Calculated results with some random noise added

α-quartz SiO2, substitutional S on the O sublattice / approximate HSE06 / transition level below conduction band (+1/0): 6.65 eV
α-Al2O3, Hf_Al substitution beside substitutional C on the O sublattice / approximate HSE06 (remark: C_O–Hf_Al(+5) may not be converged; C_O–Hf_Al(+4) may not be converged; the host may rearrange around C_O–Hf_Al(+4); the host may rearrange around C_O–Hf_Al(+5)) / transition level below conduction band (+5/+4): 7.66 eV
periclase (MgO), 1NN complex of N occupying one O site with a single N atom replacing O / approximate HSE06 / transition level below conduction band (-1/-2): 3.59 eV
diamond cubic Si (space group Fd-3m), 1NN complex of substitutional Al on the Si site with the Fe_i defect / approximate HSE06 (remark: at or just beyond a band edge in HSE06) / CBM-referenced depth of ε(0/-1): 0 eV